Estimates, from a fitted model

Each compound, then its ML-estimated direct energy gap [eV]
MoI2O6: 2.7
Cs2AgLaCl5.46I0.54: 4.9
Al4GeSe7: 3.0
Y1.62Bi0.38Se3 (yttrium bismuth selenide): 1.5
Ta0.17Hf0.5N0.83O1.5: 3.7
LiNaSe (lithium sodium selenide): 3.8
cubic ZrMgO3 (zirconium magnesium oxide) (Pm-3m, cubic): 5.5
Cs2TbAgI0.18Cl5.82: 5.2
ScAgS2: 2.7
Bi2TeS6: 1.3
GdNiSb (gadolinium nickel antimonide): 1.0
AgIn0.9Sn0.1O2 (silver indium tin oxide): 2.8
Cs2AgBi(ICl2)2: 2.8
ZrCd2Ga2P2S12: 3.3
FeCl: 2.7
SmGaO3 (samarium gallium oxide): 6.3